Machine-learning estimates for known or invented materials (not calculations).

We ran an ML model of a learned potential on amorphous As78Y22 oxide and found that its density is 3.91 g/cm³.

We ran an ML model of a learned potential on amorphous Si63Ti18La19 oxynitride with 18% N and found that its density is 3.53 g/cm³.

When amorphous Si60Al34Y6 oxide is calculated with an ML model of a learned potential, the density is 2.53 g/cm³.

We ran an ML model of a learned potential on a-Si0.64La0.22Mg0.14O0.99N0.51 and found that its density is 3.76 g/cm³.

We ran an ML model of a learned potential on amorphous As85Ti15 oxynitride with 9% N and found that its density is 3.79 g/cm³.

We ran an ML model of a learned potential on a-Al2O3–MgO–SiO2 (26.6 mol% Al2O3, 48.1 mol% MgO, 25.3 mol% SiO2) and found that its density is 2.75 g/cm³.

When a-Mg0.64Si0.36O0.97N0.26 is calculated with an ML model of a learned potential, the density is 2.83 g/cm³.

We ran an ML model of a learned potential on a-La0.66Si0.34O1.55N0.08 and found that its density is 5.25 g/cm³.